Estimates, from a fitted model

ML-estimated linear thermal expansivity [10⁻⁶/K]:
Ir0.94Ru0.06 (Fm-3m) | 6.5
barium nitride | 16.0
CrScTeO6 | 5.7
Cd2GeS4 | 7.9
Pd5Ba3 | 17.2
Zr6Si2P | 9.1
PtSeO5 | 13.7
AlTi2Na9O10 | 18.8
SrRbBr3 | 34.6
Ni0.8Cu0.2Cr2O4 | 8.1
Sc2DyIO4 | 10.5
Zn2FeSeH2O6 | 12.5
LiGaIrSe4 | 11.7
Be13Lu | 8.8
NaYb(WO4)2 | 9.8
F6.4As1.6S8.1 | 34.0